Estimates from a network trained on simulations for real and hypothetical materials:

## Li2O [Pnma], N on O's site
ML-r2SCAN with HSE06 band edges results
remark: further charges may be stable
acceptor ionization energy (−/0): 2.60 eV

## orthorhombic RaCuScS3 [Cmcm, #63]
ML-hybrid DFT (HSE06) results
predicted band-gap energy: 1.85 eV

## amorphous Ta54Si46 oxide
ML-DFT (r2SCAN) results
remark: a learned potential made the glass
predicted E_gap (incl. tail states): 3.94 eV

## amorphous Ti48Hf28N24 oxide
ML-r2SCAN+rVV10 results
remark: a learned potential made the glass
elastic modulus: 111 GPa

## amorphous Hf55Se45 oxynitride with 12% N
ML-DFT (r2SCAN) results
remark: a learned potential made the glass
low-frequency dielectric constant: 14.2

## Re2O7 [P212121], (001) surface, from the bulk band edges
ML-hybrid DFT (HSE06) results
valence band maximum below the vacuum level: 9.83 eV

## triclinic CdBr2O3 [P1, #1]
ML-DFT (r2SCAN) results
ε∞ (r2SCAN): 3.52

## titanium-aluminum-phosphorus metallic glass (56 at.% Ti, 32 at.% Al and 12 at.% P)
ML-DFT (r2SCAN) results
remark: a learned potential made the glass; the modulus is about 15% above a fully relaxed glass's
elastic modulus: 135 GPa

## triclinic C16H18AuTe [P-1, #2]
ML-r2SCAN+rVV10 results
mh: 3.9 m_e

## Nb2Pt3Ga [P63/mmc], (10-12) surface
ML-DFT (r2SCAN) results
electron work function: 4.37 eV

## monoclinic NaGaCr2O4 [P2_1/m, #11]
ML-r2SCAN+U results
mh: 3.3 m_e

## orthorhombic MgZnSe2(0 1 0) slab [Pna2_1, #33]
an ML model of the study of adsorption in HSE06+D4 (starting from r2SCAN+rVV10's structures) results
energy of adsorption of sulfur from D4-corrected HSE06: 0.59 eV

## monoclinic C2H16B9N [P2_1, #4]
ML-DFT (r2SCAN) results
ε(0): 3.62

## monoclinic niobium oxyphosphate [Cm, #8]
ML-DFT (r2SCAN) results
formation enthalpy: -2.61 eV atom⁻¹

## Cd2InBi5 [Cm], (11-1) surface
ML-RPBE results
specific surface energy: 0.13 J/m2

## a-Si0.6Sc0.4O1.8 on a SiGe3 substrate
ML-r2SCAN with hybrid band edges results
remark: a learned potential made the glass; this method failed a lab check
electron barrier from SiGe3 into Si0.6Sc0.4O1.8: 3.22 eV

## orthorhombic Li14Mg10NbPOs(3 1 1) slab [Pmma, #51]
ML-RPBE results
DFT (RPBE) adsorption energy for H*: -0.58 eV

## BiScO3–Ba0.5Ca0.5Hf0.75Ge0.25O3 heterointerface on a (001) LaIn0.5Lu0.5O3 substrate
an ML model of a dielectric-dependent hybrid + spin-orbit coupling results
remark: this method failed a lab check
hole barrier from BiScO3 into Ba0.5Ca0.5Hf0.75Ge0.25O3: 1.06 eV

## hexagonal Nd(0001)/palmierite-type Ba3P2O8(0001), lattice match 2
ML-r2SCAN+rVV10 with HSE06 band edges results
remark: this method failed a lab check; 4f levels left out
electron barrier height: 1.86 eV

## orthorhombic Pd3Bi2P(1 0 1) slab [Cmc2_1, #36]
ML-DFT (r2SCAN) results
specific surface energy: 0.67 J/m2

## Hf2Ni/CdTe(110) stack
ML-DFT (r2SCAN) results
interfacial energy γ: 0.39 J/m2

## Sn(100) on Ti2N(101) (anti-rutile structure)
ML-r2SCAN+rVV10 results
remark: this method failed a lab check
separation work: 2.40 J/m2

## monoclinic Hf6MgTl2S8O6 [Cm, #8], Nb substitutional on Hf
ML-r2SCAN with HSE06 band edges results
remark: further charges may be stable
ε(0/+) − Ev: 1.52 eV

## Rh alloyed with Cd (T = 800 K)
ML-DFT (r2SCAN) results
free energy of grain boundary segregation: -0.59 eV